Estimates, from a fitted model

For each compound: ML-estimated band-gap energy [eV]; ML-estimated thermal conductivity λ [W/(m K)]; ML-estimated volume per atom [Å³]; ML-estimated enthalpy of formation ΔH_f [eV/atom]
Sc4SrTe7 is 0.75 1.30 29.8 -1.48
CeS₁.₉₅ (space group P4/nmm) is 1.53 2.14 22.3 -2.11
CdInAgSe₃ is 1.51 0.81 27.6 -0.55
Zn₀.₉₃Cd₀.₀₇Te is 2.21 5.6 28.4 -0.59
Ca₂Fe₂S₃O₂ is 1.15 3.32 17.32 -1.79
Sn2BiHO6 is 3.12 2.38 12.07 -1.62
Cs₂HgIr₂Se₆ is 1.01 0.66 28.8 -0.64
Cu2In2S5 is 1.30 2.51 20.7 -0.55